Machine-learning estimates, not calculations

We ran ML-estimated r2SCAN+rVV10 on P4/mmm NbIr(100)/P-31m Ta2N(10-10) and found that its work of separation is 4.87 J/m².
We ran ML-estimated r2SCAN+rVV10 on Fm-3m Ir(110)/Pnma LaInO3(110) (remark: this method failed a lab check: work of separation) and found that its work of separation is 2 J/m².
When P63/mmc Mg(0001)/I4/mmm TiAl3(001) is calculated with ML-estimated r2SCAN+rVV10, the work of separation is 2.21 J/m².
We ran ML-estimated r2SCAN+rVV10 on Fd-3m MgCu2(111) on Pnma Sr2Si(001) (remark: this method failed a lab check: work of separation) and found that its work of separation is 2.15 J/m².